ML estimates for known or invented materials (not simulated directly)

Sn(100) on B-ended Mo2B(001) (CuAl2 structure) was studied in ML-r²SCAN+rVV10, where its equilibrium interface separation deq equals 1.89 angstrom.